# ML estimates (not simulated directly)

At the ML-r²SCAN+rVV10 level, BiOCl monolayer in contact with Mo(110) shows a unrelaxed work of separation of 0.89 J/m².